Estimates for ideal, clean interfaces

Calculations on P42/mnm TaO2(100) on Pa-3 PdAs2(111) with estimated r²SCAN+rVV10 yield an interfacial work of separation of 1.11 J/m^2.

With estimated r²SCAN+rVV10, we obtain for Fm-3m HfO2(111) on Pm-3m BaZrO3(100) an interfacial work of separation of 1.47 J/m^2.

Calculations on Fm-3m Co2FeAl(100) on Fd-3m Co3O4(100) with estimated r²SCAN+rVV10 (remark: this method failed a lab check: work of separation) yield an interfacial work of separation of 3.35 J/m^2.

With estimated r²SCAN+rVV10, we obtain for the I41md NbAs(101)/Im-3m Na(111) interface an interfacial work of separation of 1.5 J/m^2.